Estimates, from a fitted model

Columns: ML-estimated bulk modulus [gigapascals]; ML-estimated Debye temperature [kelvin]
Be3Ga2Si6O18 = 173 732
Mn₂CsS₄ = 27.2 214
CaLi₂C₂O₆ = 60 512
Al₂LaC₂ (P4/mbm, No. 127) = 131 595
K2CdAs2S7 = 20.4 205
CdV₆Se₈ = 82 278
Zn3BiN = 80 227
SrSi₃Rh = 97 360
RbEuFe₄P₄ = 62 343
Zn₂MnTeO₆ = 153 438
Cd₀.₂₅Ba₀.₇₅O (P6₃mc, No. 186) = 78 276
SrAsZnH = 50.0 317
H₂SbO₄ = 63 415
Ni₀.₀₈Pb₀.₉₂CsO₂.₉₇₉ = 41.1 191
BaGa₁.₅B₄.₅ (P6₃/mmc, No. 194) = 119 588
Al0.65Fe0.35O2H = 130 704
Bi₁₂Ni₄Ce = 62 155
Tl₆Hf₃SbTe₁₁Ag = 30.4 144
Fe₂MgAs₂ (I4/mmm, No. 139) = 71 280
Fe₄CrNO₁₀ = 131 477
PbNi₂O₄ = 163 349
LaLuS3 = 77 274
Fe₄LuO₈ = 177 497
VPd₃Co₃Hf₃ = 176 259
Ca0.88Sr0.12CO3 = 71 474
Tb5Si8Ir11 = 196 333
Ga₃AsS₃ = 47.8 298
Ag2SnF4 = 32.9 156
Zn₃GeS₅ = 54 322
CaCl2.5F0.5B0.32 = 29.0 252
Au₂NiCsO₄ = 44.8 179
Ga₄Si₄C₇ = 165 691